Neural-network predictions (not first-principles results).

Formula & Theory & Remark & Separation energy per unit area [J m⁻²] \\
\hline
bilayer RbF(H2O)2 & ML-r2SCAN+rVV10 & this method failed a lab check & 0.551 \\
2L-AuSe & ML-r2SCAN+rVV10 & this method failed a lab check & 0.400 \\
bilayer NbPdTe5 & ML-r2SCAN+rVV10 & this method failed a lab check & 0.357 \\
2L-BiTeO4(OH) & ML-r2SCAN+rVV10 & this method failed a lab check & 0.431 \\
2L-Ga2Si2O5(OH)4 & ML-r2SCAN+rVV10 & this method failed a lab check & 0.371 \\
bilayer PtSe & ML-r2SCAN+rVV10 & this method failed a lab check & 0.582 \\
2L-TaFeTe3 & ML-r2SCAN+rVV10 & this method failed a lab check & 0.334 \\
2L-ThBiI & ML-r2SCAN+rVV10 & this method failed a lab check & 0.234 \\
bilayer CoCl2 & ML-r2SCAN+rVV10 & this method failed a lab check & 0.207 \\
bilayer WFeCl5 & ML-r2SCAN+rVV10 & this method failed a lab check & 0.214 \\
2L-AgMn2N2H2S2Cl & ML-r2SCAN+rVV10 & this method failed a lab check & 0.409 \\
2L-Mg3Ge2O5(OH)4 & ML-r2SCAN+rVV10 & this method failed a lab check & 0.348 \\
2L-ZrTe5 & ML-r2SCAN+rVV10 & this method failed a lab check & 0.270 \\
bilayer Pd5AlI2 & ML-r2SCAN+rVV10 & this method failed a lab check & 0.385 \\
2L-CaIBr & ML-r2SCAN+rVV10 & this method failed a lab check & 0.170 \\
2L-FeS & ML-r2SCAN+rVV10 & this method failed a lab check & 0.329 \\
2L-BiCl3 & ML-r2SCAN+rVV10 & this method failed a lab check & 0.192 \\
2L-HfNbS4 & ML-r2SCAN+rVV10 & this method failed a lab check & 0.325 \\
2L-ZnAs2O4 & ML-r2SCAN+rVV10 & this method failed a lab check & 0.353 \\
bilayer WCu2Se4 & ML-r2SCAN+rVV10 & this method failed a lab check & 0.311 \\
bilayer Sb4Te3Se3 & ML-r2SCAN+rVV10 & this method failed a lab check & 0.310 \\
2L-Li2WS4 & ML-r2SCAN+rVV10 & this method failed a lab check & 0.179 \\
2L-VSbSe3 & ML-r2SCAN+rVV10 & this method failed a lab check & 0.323 \\
bilayer As2S3 (group 2) & ML-r2SCAN+rVV10 & this method failed a lab check & 0.261 \\
2L-GeH & ML-r2SCAN+rVV10 & this method failed a lab check & 0.219 \\
2L-Hf3Te2 & ML-r2SCAN+rVV10 & this method failed a lab check & 0.459 \\
2L-MgAs & ML-r2SCAN+rVV10 & this method failed a lab check & 0.319 \\
bilayer HfTeS & ML-r2SCAN+rVV10 & this method failed a lab check & 0.278 \\
2L-HfGeSe & ML-r2SCAN+rVV10 & this method failed a lab check & 0.443 \\
2L-InAsS3 & ML-r2SCAN+rVV10 & this method failed a lab check & 0.270 \\
2L-ZrI & ML-r2SCAN+rVV10 & this method failed a lab check & 0.292 \\
2L-As2S3 & ML-r2SCAN+rVV10 & this method failed a lab check & 0.261 \\